Crystal, Symmetry, Case, Method, Result
K2Tc3Se6, C2/c, -, ML-r2SCAN shifted to the HSE06 gap, zero-frequency electronic birefringence Δn(0) 0.220
Ba2AlUS6, P21/c, -, ML-r2SCAN+rVV10, hole DOS mass mdh 20.4 m_e
Zr2PTe, P6_3/mmc, -, ML-r²SCAN, transverse speed of sound 3.11 km/s
Na4I2Te5, P-1, neutral Te-site vacancy, ML-r2SCAN+rVV10, net magnetic moment of the vacancy supercell relative to the pristine supercell 0.000 μB